Surrogate-model predictions for real and hypothetical materials

With ML-r²SCAN+rVV10, we obtain for glassy Pb0.18Te0.82 (remark: a learned potential made the glass) a ΔE_form of 0.0 eV atom⁻¹.
Calculations on a F_O center in SnO2 (I-42d, tetragonal) with ML-HSE06 (remark: further charges may be stable) yield a charge-state transition level (-1/0) referenced to the VBM of 3.2 eV.
Calculations on SnMg5Ta2O2As6 (P1, triclinic) with ML-TASK yield a predicted band gap of 0.4 eV.
Calculations on Ce on La's site in La2Al3Ga3Te6S6 (C2/c) (in the growth that favours it most) with ML-r²SCAN with HSE06 band edges (remark: further charges may be stable) yield a defect formation energy E^f for a mid-gap Fermi level of 0.4 eV.
Calculations on the NbVIr2Ge2 (001) surface (Pm, monoclinic) with ML-r²SCAN yield a γ_surf of 2.4 J/m².
Calculations on monolayer SnS contacted by Al (100) with ML-r²SCAN+rVV10 yield an unrelaxed interfacial cleavage energy of 0.5 J/m².
With ML-HSE06, we obtain for Al on Mg's site in MgCdZn2Te4 (I-42m) (remark: further charges may be stable) a charge-state transition level (0/+1) referenced to the VBM of 2.3 eV.
With ML-r²SCAN+rVV10, we obtain for C16H22F4I2Se2 (P-1) an effective mass of holes of 6 m_e.
Calculations on V2Cr7Fe7O26 (Fd-3m, cubic) with ML-r²SCAN+U yield an effective mass of holes of 5 m_e.
With an ML model of a learned potential, we obtain for amorphous La45Y38Ti9Si8 oxide a dens. of 5.3 g/cm³.
With ML-r²SCAN+rVV10, we obtain for Ta3Fe3Pb3Se9S (P4/nmm, tetragonal) a plasma frequency ω_p of 1.2 eV.
Calculations on R-3m PdCoO2(01-15) on F-43m AlAs(110) with ML-r²SCAN+rVV10 with HSE06 band edges (remark: this method failed a lab check) yield an n-type barrier height of 1.0 eV.
Calculations on BaSr2Zn3Ge3 (P-3m1, trigonal) with ML-r²SCAN (remark: without LO-TO splitting) yield an ω_max(Γ) of 205 cm^-1.
With ML-r²SCAN+rVV10, we obtain for P6/mmm YGa2(0001) on F-43m GaSb(100), fit 2 (remark: this method failed a lab check) a work of separation per unit area of 2.4 J/m².
With ML-r²SCAN, we obtain for the (103) surface of FeNi4Ga6 (Immm) an E_vac − E_F of 4.5 eV.
Calculations on a Zn_i center in Li2Zn(H2N2O7)2·2H2O (P-1, triclinic) with ML-HSE06 (remark: further charges may be stable) yield a charge-state transition level (0/+1) referenced to the VBM of 3.1 eV.
With ML-r²SCAN with HSE06 band edges, we obtain for a Cl_O center in Ca2P2O7 (C2/m, monoclinic) (remark: further charges may be stable) a charge-state transition level (0/+1) referenced to the VBM of 4.6 eV.
With ML-r²SCAN, we obtain for Ru4RhPt5 (P4/mmm, tetragonal) a plasma frequency ω_p of 6.7 eV.
Calculations on La7GdSb2Br4O8 (R3, rhombohedral) with ML-r²SCAN+rVV10 yield an E_form of -3.0 eV atom⁻¹.
Calculations on a BaxCa1−xHfO3 (x = 0.5)/SrZrxSn1−xO3 (x = 0.5) heterostructure on KTaO3(001) with an ML model of a dielectric-dependent hybrid with spin–orbit coupling (remark: this method failed a lab check) yield a valence band step from SrZr0.5Sn0.5O3 to Ba0.5Ca0.5HfO3 of 0.2 eV.
With ML-r²SCAN, we obtain for K2GeSe2S (Cmc21, orthorhombic) an incompressibility of 19 GPa.
With ML-r²SCAN+rVV10, we obtain for monolayer ZrS2 on Mg(10-10) an unrelaxed interfacial cleavage energy of 1.1 J/m².
With ML-HSE06 with spin–orbit coupling, we obtain for In0.875Al0.125As0.1875P0.8125/In0.4375Al0.5Ga0.0625As0.375P0.625 on InP(001) (remark: this method failed a lab check) a valence band step from In0.4375Al0.5Ga0.0625As0.375P0.625 to In0.875Al0.125As0.1875P0.8125 of 0.0 eV.
With ML-HSE06, we obtain for F on Se's site in Cd3ZnSe4 (P-43m) (remark: further charges may be stable) a charge-state transition level (0/+1) referenced to the VBM of 1.7 eV.
Calculations on InNb3N6 (R3, rhombohedral) with ML-r²SCAN yield a predicted band gap of 1.7 eV.
With ML-r²SCAN, we obtain for La2Mo3O12 (C2/c, monoclinic) a predicted band gap of 3.9 eV.
With ML-r²SCAN, we obtain for Al2V11B9C3 (Cm) an electron-phonon resistivity at 300 K of 38 μΩ-cm.
With ML-r²SCAN, we obtain for the PrZnSn (11-20) surface (P63/mmc, hexagonal) a γ_surf of 1.1 J/m².
With ML-r²SCAN+rVV10, we obtain for Zr11Se16 (P-4m2, tetragonal) an incompressibility of 78 GPa.
With ML-r²SCAN, we obtain for Zr2CP (R-3m, rhombohedral) a predicted band gap of 0.0 eV.
Calculations on KAlBi (Pbcm, orthorhombic) with ML-r²SCAN yield an electron-phonon resistivity at 300 K of 67 μΩ-cm.
With ML-r²SCAN, we obtain for HoOs2Si2 (I4/mmm, tetragonal) an E_form of -0.8 eV atom⁻¹.